Surrogate-model predictions

* 3C-SiC (F-43m), Bi on Si's site next to a vacancy of C: ML-estimated HSE06 (remark: shallow levels aren't counted) (+1/0) level relative to the valence band maximum 1.85 eV
* o-HfO$_{2}$ (Pca2$_{1}$), complex of an yttrium atom occupying a hafnium lattice site and the vanadium interstitial: ML-estimated HSE06 (remark: shallow levels aren't counted) (+2/+1) level relative to the valence band maximum 2.74 eV
* ZrHfO$_{4}$ (Pc), W$_{Hf}$-v$_{O}$ pair, ordered alloy phase: surrogate HSE06 association energy (isolated defects minus complex) for W$_{Hf}^{-3}$ + v$_{O}^{-1}$ -> (W$_{Hf}$-v$_{O}$)$^{-4}$ 1.53 eV
* wurtzite GaN (P63mc), B on Ga's site next to interstitial O: ML-estimated HSE06 (remark: shallow levels aren't counted) (+1/0) level relative to the valence band maximum 0.62 eV
* rock-salt MgO (Fm$\bar{3}$m), S$_{i}$ migration, charge state -2: estimated r2SCAN migration barrier 1.88 eV
* zinc-blende InP (F$\bar{4}$3m), Ni$_{i}$ migration, charge state 0: surrogate r2SCAN migration barrier 0.73 eV
* Si3N4 (P63/m), Zn migration by the interstitial mechanism, β-phase, charge 0: surrogate r2SCAN migration barrier 0.14 eV
* corundum (Al$_{2}$O$_{3}$), C$_{Al}$-Cu$_{i}$ pair: estimated HSE06 association energy (isolated defects minus complex) for Fermi energy at the valence band edge -0.55 eV